Machine-learning estimates, not calculations

{"formula": "V3Si(100)/NiSi2(111)", "xc": "estimated r2SCAN+rVV10", "work of separation [J/m²]": 3.7}
{"formula": "LaTe(100)/ε-GaSe(0001)", "xc": "estimated r2SCAN+rVV10", "remark": "this method failed a lab check: work of separation", "work of separation [J/m²]": 0.46}
{"formula": "Pm-3m HoHg(110) on Fm-3m HfB12(110)", "xc": "estimated r2SCAN+rVV10", "work of separation [J/m²]": 3.52}
{"formula": "ZrSiS(001)/Ti2N(111)", "xc": "estimated r2SCAN+rVV10", "work of separation [J/m²]": 2.27}
{"formula": "SrO(100)/TlCl(100)", "xc": "estimated r2SCAN+rVV10", "work of separation [J/m²]": 0.41}
{"formula": "BiInO3(010)/CoCr2O4(110)", "xc": "estimated r2SCAN+rVV10", "work of separation [J/m²]": 2.32}
{"formula": "cubic NbN(100)/ZnTe(110)", "xc": "estimated r2SCAN+rVV10", "remark": "this method failed a lab check: work of separation", "work of separation [J/m²]": 0.72}
{"formula": "Rh(111)/Sb2Te(0001)", "xc": "estimated r2SCAN+rVV10", "work of separation [J/m²]": 2}
{"formula": "P63/mmc Co(0001) on Pm-3m PrCd(111)", "xc": "estimated r2SCAN+rVV10", "work of separation [J/m²]": 2.9}
{"formula": "ThNi2(0001)/cubic ZrO2(110)", "xc": "estimated r2SCAN+rVV10", "remark": "this method failed a lab check: work of separation", "work of separation [J/m²]": 1.95}
{"formula": "TiSi2(111) [Fddd]/Y3Ge4(001)", "xc": "estimated r2SCAN+rVV10", "work of separation [J/m²]": 2.02}
{"formula": "Re(0001)/BaO-terminated BaTiO3(001)", "xc": "estimated r2SCAN+rVV10", "remark": "this method failed a lab check: a work of adhesion's change between two substrates", "work of separation [J/m²]": 0.77}
{"formula": "Zr2Ni(110)/NiTiO3(10-11)", "xc": "estimated r2SCAN+rVV10", "remark": "this method failed a lab check: work of separation", "work of separation [J/m²]": 3.28}
{"formula": "V2B3(010)/Cr(100)", "xc": "estimated r2SCAN+rVV10", "work of separation [J/m²]": 6.62}
{"formula": "ZrTe2(0001)/CoGe2(111)", "xc": "estimated r2SCAN+rVV10", "work of separation [J/m²]": 0.52}
{"formula": "HoTl(110)/Ru2Si(010)", "xc": "estimated r2SCAN+rVV10", "work of separation [J/m²]": 3.26}
{"formula": "Na(111)/Fe(110)", "xc": "estimated r2SCAN+rVV10", "work of separation [J/m²]": 1.56}
{"formula": "R32 Ni3Se2(01-12) on Fm-3m Rb2PbCl6(110)", "xc": "estimated r2SCAN+rVV10", "remark": "this method failed a lab check: work of separation", "work of separation [J/m²]": 0.95}
{"formula": "Pm-3m LuPd(111) on Pm-3m YB6(110)", "xc": "estimated r2SCAN+rVV10", "work of separation [J/m²]": 3.63}
{"formula": "P4/nmm ZrSiSe(001) on Pbam Bi2Al4O9(001)", "xc": "estimated r2SCAN+rVV10", "remark": "this method failed a lab check: work of separation", "work of separation [J/m²]": 0.28}
{"formula": "Cr(110)/MoN(10−11)", "xc": "estimated r2SCAN+rVV10", "remark": "this method has passed no lab check, and failed one on pairs that react", "work of separation [J/m²]": 4.02}
{"formula": "InSb(110)/CuInS2(110)", "xc": "estimated r2SCAN+rVV10", "work of separation [J/m²]": 0.55}
{"formula": "NbP(103)/HfSi(001)", "xc": "estimated r2SCAN+rVV10", "work of separation [J/m²]": 2.53}
{"formula": "K(110)/ZrGe2(021)", "xc": "estimated r2SCAN+rVV10", "work of separation [J/m²]": 1.05}